Cd in Cu at 900 K was studied in ML-r2SCAN, where its free energy of segregation to grain boundaries equals -0.49 eV.